ML-r²SCAN predicts that glassy 74.3HfO₂–14.3Ta₂O₅–11.4SiO₂ (mol%) (remark: a learned potential made the glass) has a static dielectric constant ε_0 of 16.7.

ML-r²SCAN predicts that rhombohedral Sn(OH)Br (R3̄) has an average LTC at room temperature excluding isotope scattering, from r2SCAN Boltzmann transport calculations of 1.40 W/(m K).

an ML model of the study of a defect (r2SCAN, against HSE06's band edges) gives an interstitial H atom in tetragonal Ag₂BaSiTe₄ (I4̄) (remark: further charges may be stable) an E_form (mid-gap Fermi level, growth conditions favoring the defect) of 1.23 eV.

ML-r2SCAN+rVV10 gives tetragonal CoAs (cobalt arsenide) (P4/nmm) a plasma frequency ω_p of 4.26 eV.